Crystal	Space group	Theory	Result
LuZn8Co15S32	R3m	ML-r²SCAN	effective mass of the electron polaron 0.9 m_e
SrCaRhMg	R3m	ML-r2SCAN+rVV10	reflectivity at 633 nm 54 %